FrNbBr$_6$ [F$\bar{4}$3m, No. 216] | ML-r2SCAN+rVV10 | electron DOS effective mass: 4.8 m0
TlSc(SbO$_4$)$_2$ [I$\bar{4}$m2, No. 119] | ML-r2SCAN+rVV10 | total magnetic moment per atom: 0.000 Bohr magnetons per atom
Hf$_2$Fe$_{12}$P$_7$ [P$\bar{6}$, No. 174] | ML-r2SCAN meta-GGA | ω$_p$,min: 0.53 eV
Be3SiAs2Po2 [P-4m2] | ML-r2SCAN+rVV10 shifted to the HSE06 gap | c-axis refractive index at 589 nm: 3.47